Surrogate-model predictions for materials that may not exist

Calculations on Sb2Ag4Zn3Se2 in R-3m with ML-HSEsol yield an estimated VBM–CBM gap of 0.00 eV.